Estimates, from a fitted model

ML-estimated volume modulus [gigapascals]:
Sb2ClBrS2 is 23.2
Nd0.9In0.1Co1.71As2 is 89
Sr2CdCu2(BiO4)2 (I4/mmm) is 80
LaO is 129
Nd0.03Sm0.97VO4 is 122
NiO2 (Pa-3) is 137
YGe2 is 76
GdO0.04S1.92 is 82